Mg6Sn5Ir8 (Cc) | ML-r²SCAN | Im ε_inter at ħω = 5 eV 8.32
LaTa4O6 (P4/mmm, no. 123) | ML-r²SCAN | Im ε_inter at ħω = 5 eV 4.81
LaMnRuC2 (I-4m2, no. 119) | ML-r²SCAN | Im ε_inter at ħω = 5 eV 9.6
Sc3OsGa8 (R3m, no. 160) | ML-r²SCAN | Im ε_inter at ħω = 5 eV 12.1